Estimates, from a fitted model

For each compound: ML-estimated second-order elastic constant C44 [GPa]; ML-estimated Debye temperature [kelvin]; ML-estimated formation enthalpy [eV/atom]; ML-estimated highest optical phonon frequency [cm⁻¹]; ML-estimated melting temperature [kelvin]
LuCo2B2C: 60, 423, -0.49, 1123, 1900
Mg0.99Co0.01O2H2: 22.5, 580, -1.91, 4042, 1000
Fe0.9Ni0.1: 110, 421, -0.01, 315, 1600
TmSeF: 36.4, 270, -3.11, 348, 1900
F: 1.66, 157, -0.22, 1108, 78
TiFe2B2Si: 161, 705, -0.63, 733, 1900
CrOV: 102, 560, -1.49, 487, 2200
SiIrO4: 108, 519, -1.88, 973, 1600
Cu0.1I0.9: 6.5, 96.8, -0.08, 191, 370
Te0.75S0.25: 25.1, 157, -0.01, 258, 650
LiTlNiBrCl3: 7.1, 166, -1.26, 404, 690
Ba6RuO8 [Fm-3m]: 35.0, 289, -2.63, 494, 1800
GaO8TlW2: 24.2, 263, -2.04, 1010, 1200
Rb2GeI1.2Br4.8: 7.9, 126, -1.24, 239, 700
K2TlCl3: 6.1, 169, -1.82, 150, 740
WS0.08Se1.92: 18.9, 233, -0.64, 355, 1600
Cr2Fe3I3Cl9: 8.3, 175, -1.04, 366, 730
Sc3Sn: 39.2, 312, -0.59, 247, 1900
Cs2SeBr6: 8.7, 125, -1.08, 220, 900
CrSi3Ni6: 96, 447, -0.45, 423, 1500
Te0.9975Se0.0025: 31.1, 152, -0.03, 145, 710